crystal & space group & system & theory & remark & result \\
\hline
PdCa2Na7 & No. 123 & (1 0 5) surface plane & ML-DFT-r2SCAN & - & γ_surf 0.31 J/m2 \\
La2BiO2 (103)/SrZrN2 (10-14) contact & - & - & ML-r2SCAN+rVV10 with HSE06 band edges & this method failed a lab check & Schottky barrier height for electrons 0.01 eV \\